# A fitted model's guesses for possibly hypothetical materials (not first-principles results)

At the ML-r2SCAN with HSE06's shift level, amorphous Si0.71B0.2Al0.09OxNy (N/(N+O) = 0.5) (remark: a learned potential made the glass; this method failed a lab check) shows an estimated Tauc gap of 5.10 eV.
According to ML-r2SCAN and r2SCAN+rVV10, K4GeP2S8 [P-1] has an electronic permittivity of 3.81.